A fitted model's guesses for possibly hypothetical materials (not simulated directly)

At the ML-r2SCAN level, Bi2SrHfO6 (space group R3) shows a hole mass of 5.6 m_e.